Estimated by a model fitted to DFT

According to ML-estimated HSE06, an extra, interstitial F atom beside substitutional I on the Si sublattice in 4H-SiC (P63mc) (remark: shallow levels aren't counted) has a location of ε(+1/0) above the valence band edge of 1.72 eV.

At the surrogate HSE06 level, a nearest-neighbor pair of a H_i interstitial and a chromium atom at an interstitial site in α-Al2O3 shows a reaction energy gain for Cr_i(0) + H_i(-1) → Cr_i–H_i(-1) of 0.84 eV.

According to ML-HSE06, a nearest-neighbor pair of a Hf vacancy and a Te_O substitution in HfZrO4 (Pc) (an ordered alloy) has a binding energy (positive if they attract) (Te_O(+2) + v_Hf(-2) → Te_O–v_Hf(0)) of 5.98 eV.

At the ML-HSE06 level, a nearest-neighbor pair of manganese at a hafnium site and lutetium in place of one hafnium atom in HfO2 (Pca21) (remark: shallow levels aren't counted) shows a ε(+1/0) above the valence band maximum of 0.84 eV.

According to ML-HSE06, the Ga_Mo substitutional defect adjacent to O substituting for S in bulk 2H-MoS2 (remark: shallow levels aren't counted) has a transition level above valence band (-2/-3) of 1.11 eV.

At the ML-HSE06 level, the La-on-In substitution immediately neighbouring Si at a site normally held by In in bixbyite In2O3 shows a reaction energy gain for La_In(0) + Si_In(+1) → La_In–Si_In(+1) of 0.39 eV.

According to ML-estimated HSE06, the O_i defect in the first coordination shell of an empty Si lattice site in orthorhombic Si2N2O has a E_B (neutral) of 2.39 eV.

At the ML-r2SCAN level, interstitial Ni carrying total charge +1 in zircon, ZrSiO4 shows a kinetic barrier to long-range diffusion of 0.4 eV.

At the ML-predicted r2SCAN level, As in interstitial configuration carrying total charge +1 in YOF (rhombohedral) shows a rate-limiting migration barrier of 1.46 eV.

According to ML-r2SCAN, Te migration by the vacancy mechanism in HfSiO4 (I41/amd) (zircon-type, on O's site, paired with a vacancy of O, charge +1) has a migration barrier of 3.82 eV.

According to ML-estimated HSE06, Li on Zn's site next to O on S's site in zinc-blende ZnS has an association energy for Li_Zn(-1) + O_S(0) → Li_Zn–O_S(-1) of 0.49 eV.

At the surrogate HSE06 level, an I_O substitution next to an extra, interstitial Co atom in β-Ga2O3 shows a reaction energy gain for I_O(+1) + Co_i(+1) → I_O–Co_i(+2) of -0.45 eV.

At the ML-HSE06 level, the Fe_Ga-P_Ga complex in zinc-blende GaAs shows a binding energy for Fe_Ga(-1) + P_Ga(+2) → Fe_Ga–P_Ga(+1) of 0.69 eV.

At the ML-estimated HSE06 level, the nearest-neighbour configuration of Ga at a site normally held by Ge and a single Mn interstitial in zinc-blende SiGe (F-43m) (an ordered alloy) shows an energy gain upon Ga_Ge(-1) + Mn_i(+2) → Ga_Ge–Mn_i(+1) of 0.93 eV.

At the estimated r2SCAN level, Sn in interstitial configuration with charge 0 in rock-salt MgO shows a kinetic barrier to long-range diffusion of 0.87 eV.

At the surrogate r2SCAN level, the W_Ga-V_Ga pair with charge 0 in zinc-blende GaSb shows a long-range migration barrier of 1.9 eV.

At the ML-estimated HSE06 level, a nearest-neighbor pair of an O_i interstitial and an O interstitial in ceria (CeO2) (remark: shallow levels aren't counted) shows a charge transition level (+2/0) below the conduction band minimum of 2.32 eV.

At the ML-estimated HSE06 level, S(i) in the +2 charge state in β-Si3N4 shows a diffusion barrier of 0.71 eV.

At the surrogate HSE06 level, the B_Al-H_i pair in rhombohedral LaAlO3 (R-3c) (remark: shallow levels aren't counted) shows a CBM-referenced depth of ε(+1/-1) of 0.99 eV.

At the ML-predicted HSE06 level, the Li_i defect next to interstitial Zr in m-ZrO2 shows an equilibrium binding energy at the host's own trapped hole's level of -0.36 eV.

According to estimated HSE06, a boron substitutional adjacent to a vanadium interstitial in C (#227) has a complex binding energy for neutral pair from neutral constituents (energy cost of separating the pair) of 5.25 eV.

At the ML-predicted HSE06 level, a complex of Sn on the W sublattice and the V_W defect at nearest-neighbour separation in tungstenite (WS2) (P63/mmc) shows a binding energy (positive if they attract) (Sn_W(0) + v_W(0) → Sn_W–v_W(0)) of 0.96 eV.

At the ML-estimated HSE06 level, substitutional Y on the In site next to the O interstitial in InGaZnO4 (P2/m) (an ordered alloy) shows a binding energy with pair and constituents neutral of 0.32 eV.

According to estimated HSE06, a potassium interstitial beside an extra, interstitial carbon atom in germanium has a binding energy, neutral complex from neutral partners of 0.93 eV.